Rough figures, taken from calculations and perturbed at random

* baddeleyite (ZrO2), substitutional yttrium on the zirconium site next to substitutional carbon on the oxygen site: approximate DFT-HSE06 (remark: C_O–Y_Zr(+5) may not be converged; C_O(+6) may not be converged) complex binding energy for (C_O-Y_Zr)^5+ from C_O^6+ + Y_Zr^1- (positive = bound) 1.67 eV
* HfZrO4 (space group Pc), Y on Zr's site next to Y on Zr's site, an ordered alloy: approximate DFT-HSE06 (remark: the host may rearrange around Y_Zr–Y_Zr(+1); the host may rearrange around Y_Zr(+1)) complex binding energy for (Y_Zr-Y_Zr)^1+ from Y_Zr^0 + Y_Zr^1+ (positive = bound) 0.69 eV
* alpha-quartz SiO2 (space group P3221), B on Si's site next to a vacancy of O: approximate DFT-HSE06 complex binding energy for EF at the CBM (positive = bound) -0.27 eV
* wurtzite GaN (space group P63mc), vacancy of Ga next to interstitial H: approximate DFT-HSE06 complex binding energy for (V_Ga-H_i)^0 from V_Ga^1- + H_i^1+ (positive = bound) 3.39 eV
* wurtzite AlN (space group P63mc), Mg on Al's site next to Zr on Al's site: approximate DFT-HSE06 complex binding energy for EF at the VBM (positive = bound) -0.03 eV
* monoclinic HfO2 (space group P21/c), Ba on Hf's site next to interstitial H: approximate DFT-HSE06 complex binding energy for (Ba_Hf-H_i)^3- from Ba_Hf^2- + H_i^1- (positive = bound) -0.1 eV
* monoclinic Ga2O3, gallium monovacancy next to substitutional beryllium on the gallium site: approximate DFT-HSE06 (remark: Be_Ga–v_Ga can rearrange into a lower defect; v_Ga can rearrange into a lower defect) complex binding energy for (Be_Ga-V_Ga)^2- from Be_Ga^1- + V_Ga^1- (positive = bound) -0.1 eV
* diamond cubic Si, nickel interstitial next to antimony at a substitutional site: approximate DFT-HSE06 complex binding energy for neutral defects (positive = bound) 0.25 eV
* B4 ZnO, substitutional gallium on the zinc site next to substitutional aluminum on the zinc site: approximate DFT-HSE06 complex binding energy for (Al_Zn-Ga_Zn)^2+ from Al_Zn^1+ + Ga_Zn^1+ (positive = bound) -1.02 eV
* diamond-cubic Ge, gallium at a substitutional site next to boron at a substitutional site: approximate DFT-HSE06 complex binding energy for neutral defects (positive = bound) -0.77 eV
* α-SnO (space group P4/nmm), substitutional sodium on the tin site next to substitutional potassium on the tin site: approximate DFT-HSE06 complex binding energy for (K_Sn-Na_Sn)^2- from K_Sn^1- + Na_Sn^1- (positive = bound) -0.1 eV
* BN (space group F-43m), substitutional silicon on the boron site next to substitutional beryllium on the boron site: approximate DFT-HSE06 complex binding energy for neutral defects (positive = bound) 6.69 eV
* CuAu-I ordered InGaAs2 (space group P-4m2), C on As's site next to Sn on In's site, an ordered alloy: approximate DFT-HSE06 complex binding energy for (C_As-Sn_In)^0 from C_As^1- + Sn_In^1+ (positive = bound) -0.18 eV
* α-Al2O3, aluminum monovacancy next to substitutional germanium on the aluminum site: approximate DFT-HSE06 (remark: Ge_Al–v_Al(+2) can rearrange into a lower defect; the host may rearrange around Ge_Al–v_Al(+2); Ge_Al–v_Al can rearrange into a lower defect; v_Al(+3) can rearrange into a lower defect; the host may rearrange around v_Al(+3); v_Al can rearrange into a lower defect) complex binding energy for EF at the VBM (positive = bound) -0.59 eV
* 4H-SiC, fluorine interstitial next to substitutional beryllium on the silicon site: approximate DFT-HSE06 (remark: Be_Si–F_i can rearrange into a lower defect) complex binding energy for (Be_Si-F_i)^1- from Be_Si^2- + F_i^1+ (positive = bound) 2.72 eV
* zinc-blende AlAs, substitutional carbon on the arsenic site next to substitutional carbon on the arsenic site: approximate DFT-HSE06 complex binding energy for (C_As-C_As)^2- from C_As^1- + C_As^1- (positive = bound) -0.34 eV
* molybdenite (MoS2) (space group P6_3/mmc), hydrogen interstitial next to the hydrogen interstitial: approximate DFT-HSE06 complex binding energy for neutral defects (positive = bound) 1.96 eV
* CaF2 (space group Fm-3m), fluorine divacancy: approximate DFT-HSE06 complex binding energy for (V_F-V_F)^1- from V_F^1- + V_F^0 (positive = bound) 0.33 eV
* periclase (MgO), substitutional lithium on the magnesium site next to substitutional boron on the magnesium site: approximate DFT-HSE06 complex binding energy for (B_Mg-Li_Mg)^1- from B_Mg^0 + Li_Mg^1- (positive = bound) 0.66 eV
* bixbyite In2O3 (space group Ia-3), indium monovacancy next to substitutional zinc on the indium site: approximate DFT-HSE06 (remark: the host may rearrange around Zn_In–v_In(0)) complex binding energy for neutral defects (positive = bound) 1.11 eV
* InGaZnO4 (space group P2/m), zinc antisite on the gallium site next to substitutional tungsten on the indium site, compositionally ordered alloy: approximate DFT-HSE06 (remark: W_In(+3) may not be converged) complex binding energy for (W_In-Zn_Ga)^2+ from W_In^3+ + Zn_Ga^1- (positive = bound) 0.39 eV
* cubic Y2O3 (space group Ia-3), yttrium monovacancy next to substitutional zirconium on the yttrium site: approximate DFT-HSE06 complex binding energy for neutral defects (positive = bound) 3.74 eV
* zinc-blende GaAs, substitutional tellurium on the arsenic site next to substitutional carbon on the arsenic site: approximate DFT-HSE06 complex binding energy for (C_As-Te_As)^0 from C_As^1- + Te_As^1+ (positive = bound) 0.51 eV